Estimated by a model fitted to DFT

{"compound": "Zr-terminated orthorhombic perovskite-structured SrZrO3(010)–W(110) interface", "method": "ML-estimated r2SCAN+rVV10", "remark": "this method failed a lab check: a work of adhesion's change between two substrates", "work of separation [J/m²]": 1.86}
{"compound": "tugarinovite-structured MoO2(−101)–Zr(0001) interface", "method": "ML-estimated r2SCAN+rVV10", "remark": "this method has passed no lab check, and failed one on pairs that react", "work of separation [J/m²]": 3.96}
{"compound": "orthorhombic Sr2Nb2O7(010) deposited on monoclinic Ba3As14(010)", "method": "ML-estimated r2SCAN+rVV10", "work of separation [J/m²]": 0.37}
{"compound": "delafossite PtCoO2(01-12) deposited on body-centered cubic Mo(110)", "method": "ML-estimated r2SCAN+rVV10", "work of separation [J/m²]": 4.01}
{"compound": "monoclinic Al2O3(100) deposited on monoclinic SrAl4O7(100)", "method": "ML-estimated r2SCAN+rVV10", "work of separation [J/m²]": 0.81}
{"compound": "hexagonal TiB2(10-11) deposited on tetragonal CdZnTe2(001) [zincblende (100)]", "method": "ML-estimated r2SCAN+rVV10", "remark": "this method failed a lab check: work of separation", "work of separation [J/m²]": 1.01}
{"compound": "orthorhombic SrSn(010) deposited on hexagonal BaAg5(10-10)", "method": "ML-estimated r2SCAN+rVV10", "work of separation [J/m²]": 1.14}
{"compound": "tetragonal WB(001) deposited on orthorhombic YSi(010)", "method": "ML-estimated r2SCAN+rVV10", "work of separation [J/m²]": 2.5}
{"compound": "tetragonal TaRu(111) deposited on rhombohedral InF3(10-11)", "method": "ML-estimated r2SCAN+rVV10", "remark": "this method failed a lab check: work of separation", "work of separation [J/m²]": 2.77}
{"compound": "NiAl(110) on Si2N2O(010) (sinoite structure)", "method": "ML-estimated r2SCAN+rVV10", "remark": "this method failed its lab check", "work of separation [J/m²]": 1.98}
{"compound": "orthorhombic Cr3C2(001) deposited on hexagonal ZnO(11-20)", "method": "ML-estimated r2SCAN+rVV10", "remark": "this method failed a lab check: work of separation", "work of separation [J/m²]": 2.76}
{"compound": "I4/m Hf5Te4(110) on Pnna BiTaO4(010)", "method": "ML-estimated r2SCAN+rVV10", "remark": "this method failed a lab check: work of separation", "work of separation [J/m²]": 0.66}
{"compound": "hexagonal WC(10-10) deposited on orthorhombic Li2PdO2(011)", "method": "ML-estimated r2SCAN+rVV10", "remark": "this method failed a lab check: work of separation", "work of separation [J/m²]": 0.7}
{"compound": "hexagonal AuSn(10-10) deposited on tetragonal Mo2N(001)", "method": "ML-estimated r2SCAN+rVV10", "work of separation [J/m²]": 2.29}
{"compound": "hexagonal MoN(10-10) deposited on tetragonal PbTiO3(100)", "method": "ML-estimated r2SCAN+rVV10", "remark": "this method failed a lab check: work of separation", "work of separation [J/m²]": 2.21}
{"compound": "P42/mnm Ti2N(110) on R-3m Pt3Te4(0001)", "method": "ML-estimated r2SCAN+rVV10", "work of separation [J/m²]": 2.63}